Compound  Space group  Case  Functional  Remark  Result
Se53S22Sb15As10 glass  -  -  ML-HSE  a learned potential made the glass  estimated gap without tail states 1.85 eV
cubic bismuth iridate (Bi2Ir2O7)  Fd-3m, #227  Bi–Ir antisite pair, charge: 0  ML-r²SCAN  -  energy to exchange two nearby atoms 2.62 eV
rhombohedral In2 Li2 S1 Se1 Te2  R3m, #160  -  ML-r²SCAN+rVV10  -  formation energy -0.85 eV per atom
PbTa/a-HfO2  -  -  ML-r²SCAN  a learned potential made the glass; this method failed a lab check  effective work function 4.23 eV
monoclinic As2 Ba2 Ca2 Mo1 O4  Cm, #8  (110) face, from the bulk band edges  ML-HSE  -  ionization potential 3.22 eV
Zr3V/a-HfO2  -  -  ML-r²SCAN  a learned potential made the glass  unrelaxed work of separation 3.84 J/m²
orthorhombic tantalum(V) oxide (Ta2O5)  Pmmn, #59  (100) face  ML-r²SCAN  -  ionization potential 6.85 eV
orthorhombic In3 P1 Te3  Pmn2_1, #31  -  ML-HSE  -  estimated band gap 0.61 eV
ZnNb35N18  Cm  (112) surface  ML-r²SCAN  -  surface energy 2.75 J/m²
CdTe/ZnCdTe (Zn fraction 0.8125) heterojunction, pseudomorphic on MgS0.0625Te0.9375(001)  -  -  ML-HSE06 + SOC  this method failed a lab check  hole barrier from the first layer into the second -0.06 eV
rhombohedral C1 F1 Ge1 N1  R3m, #160  Si-for-N substitution  ML-HSE  further charges may be stable  transition level above valence band (0/-1) 2.02 eV
monoclinic Ag2 Ba1 Cu1 F6  P2, #3  -  ML-r²SCAN  without LO-TO splitting  highest zone-center phonon frequency 468 cm⁻¹
cubic Cr1 Ir9 Nb2  Fm-3m, #225  -  ML-r²SCAN  -  shear modulus 205 GPa
Zn0.1875Cd0.8125Se/In0.625Al0.25Ga0.125As0.6875Sb0.3125 on InAs0.6875Sb0.3125(001)  -  -  ML-HSE06 + SOC  this method failed a lab check  hole barrier from the first layer into the second -0.92 eV
monoclinic Be1 Se1 Sr1 Te1  Cc, #9  -  ML-HSE  -  estimated band gap 2.70 eV
CsCdScSe3  P21/m  -  ML-HSE  -  electronic permittivity 5.30
Y2As3PPd10  P63/mcm  -  ML-r²SCAN  -  formation energy -0.71 eV per atom
hexagonal Hf7 Ir2 N10 Tc4  P-6m2, #187  -  ML-r²SCAN  -  resistivity at 300 K 51 μΩ cm
AlN(10-10) covered by Ir3Ge7(100)  -  -  ML-r²SCAN+rVV10 with HSE06 band edges  this method failed a lab check  electron barrier 2.86 eV
amorphous Si72Ta28 oxide  -  -  ML-r²SCAN  a learned potential made the glass  estimated gap with tail states 4.21 eV
monoclinic Na2 Pu1 S6 Se2 Y4  Pm, #6  -  ML-r²SCAN  -  formation energy -2.16 eV per atom
Zn3O(SO4)2  P21/m  N on O's site  ML-HSE  further charges may be stable  transition level above valence band (+1/0) 0.65 eV
orthorhombic C4 Hf3 Ni6 P9 Sr5  Pmma, #51  -  ML-r²SCAN  -  mean linear thermal expansion at 300 K 10.1 ppm/K
triclinic Ba9 Bi8 Ca3 Lu4 O30  P1, #1  -  ML-r²SCAN+U  -  hole mass 1.68 m_e